Output of a DFT surrogate for known or invented materials (not first-principles results)

Cs6Ag3BiTa2Te12 (Fddd) by ML-r2SCAN+rVV10 → cohesive energy 3.3 eV atom⁻¹
RhRu$_2$O$_6$ (No. 58) by ML-DFT (r2SCAN) → cohesive energy 5.0 eV atom⁻¹
H$_4$CrS$_7$ (No. 12) by ML-DFT (r2SCAN) → cohesive energy 3.0 eV atom⁻¹
MgMnZn2 (P4/mmm) by ML-DFT (r2SCAN) → cohesive energy 2.1 eV atom⁻¹